# Values estimated by a neural network for possibly hypothetical materials

ML-DFT (PBEsol) run on Ge5H4SO [I4/mmm] finished: formation enthalpy = -0.2 eV per atom
ML-DFT (r2SCAN) run on Ba2AgBiO6 [C2/m] finished: conduction-band effective mass = 1.8 m_0
ML-r2SCAN+U run on CuMn₃O₄ [Cmmm] finished: shear modulus = 56 GPa
ML-r2SCAN+U run on K₂NiHfO₄ [P2/c] finished: formation enthalpy = -2.4 eV per atom
ML-r2SCAN+rVV10, quasi-harmonic to first order run on Sc₁₂Ni₆Bi [Pca2₁] finished: mean linear thermal expansion coefficient at 300 K from r2SCAN = 12 ppm/°C
an ML model of the study of a defect (r2SCAN, against HSE06's band edges) run on CdH₁₆C₁₄N₂O₆ [P2₁/m], Asᵢ (remark: further charges may be stable) finished: E_f(defect) at E_F = (E_V + E_C)/2 for the most favorable chemical potentials = 3.5 eV
ML-DD-r2SCANH with spin-orbit coupling run on FrGdW₂O₈ [C2/c] finished: predicted band gap = 6.0 eV
ML-DFT (r2SCAN) run on La₂₄Y₁₆Bi₄P₆Pd₅ [P4̄m2] finished: plasma frequency = 1.8 eV
ML-r2SCAN+rVV10 with HSE06 band edges run on F-43m TiCoSb(110) on Fd-3m CoAl2O4(110) finished: E_v(film) - E_v(substrate) = 1.8 eV
an ML model of a learned potential run on amorphous Sr₀.₅₁Si₀.₄₉O₁.₁N₀.₂₆ finished: mass density ρ_m = 3.7 g/cm³
ML-r2SCAN+rVV10 run on Zn₁₀Cd₅Se₁₂O₃ [P1̄] finished: bulk modulus B = 66 GPa
ML-r2SCAN with HSE06's shift run on amorphous Te₈₄Sb₉Zn₇ (remark: a learned potential made the glass; this method failed a lab check) finished: predicted E_Tauc = 0.5 eV
ML-r2SCAN+rVV10 run on GaOAt [P4/nmm] finished: effective hole mass = 0.6 m_0
ML-r2SCAN, quasi-harmonic to first order run on BaPtNpO₆ [P312] finished: mean linear thermal expansion coefficient at 300 K from r2SCAN = 5 ppm/°C
ML-RPBE run on Pd3Se2 [R32], (0001) surface finished: E_ad of H using RPBE = 0.2 eV
ML-DFT (r2SCAN) run on Y in W at 500 K finished: grain-boundary segregation free energy ΔG_seg = -1.9 eV